Estimates, from a fitted model

# ML-estimated thermal conductivity [W/(m K)]; ML-estimated shear modulus [GPa]; ML-estimated Debye temperature [K]; ML-estimated incompressibility [gigapascals]
Rb2AgBiBr6 = 0.366, 8, 139, 23.4
Li2VO3 (C2/c) = 3.24, 61, 613, 88
Hf3Pt3H4 = 16.5, 53, 245, 185
NaTl2CrF6 = 0.88, 23, 256, 48.4
LiAl2AgS4 = 1.59, 22, 331, 59
Ca3PS4 = 2.02, 29, 361, 53
Sr2ScFeAsO3 (P4/nmm) = 2.43, 50, 348, 91
Hg4GeS6 (Cc) = 0.59, 17, 172, 40.8
Al2GeO5 = 8.5, 90, 723, 155
La1.57Y0.43Zr2O7 (Fd-3m) = 1.59, 80, 519, 165
RuGe2 = 6.1, 90, 444, 169
Li0.37Ag0.63Br = 0.358, 8, 150, 27.4
InPt = 43.6, 49, 234, 138
CeOSbS2 = 0.91, 30, 256, 68